Surrogate-model predictions

monoclinic ZrO₂, pair made of Zr-site Mo and a Zr-site vacancy / ML-predicted HSE / complex binding energy (neutral defects, energy released on pairing): 3.1 eV
diamond cubic Si (Fd-3m), Sb on Si's site next to interstitial Cu / ML-HSE / complex binding energy (n-type limit, E_F = E_c, energy released on pairing): 0.25 eV
4H-SiC, pair made of Si-site Ag and C-site Na / estimated HSE / complex binding energy (Ag_{Si}[2-] + Na_{C}[-] → (Ag_{Si}-Na_{C})[3-], energy released on pairing): 1.23 eV
InGaZnO4 (P2/m), Te on O's site next to interstitial Li, an ordered alloy / ML-predicted HSE / complex binding energy (Te_{O}[2+] + Liᵢ[+] → (Te_{O}-Liᵢ)[3+], energy released on pairing): -0.25 eV
sinoite (Si₂N₂O), pair made of N-site P and Si-site Zr / ML-predicted HSE / complex binding energy (E_F = E_v + E_g/2, energy released on pairing): 0.02 eV
c-BN, pair made of N-site I and B-site Ta / estimated HSE / complex binding energy (I_{N}[0] + Ta_{B}[-] → (I_{N}-Ta_{B})[-], energy released on pairing): 2.55 eV
α-quartz SiO₂, pair made of Si-site Al and a Si-site vacancy / estimated HSE / complex binding energy (neutral defects, energy released on pairing): 1.82 eV
Ga1 Sb1, pair made of Ga-site La and Ga-site Y / ML-estimated HSE / complex binding energy (E_F = E_v + E_g/2, energy released on pairing): -0.06 eV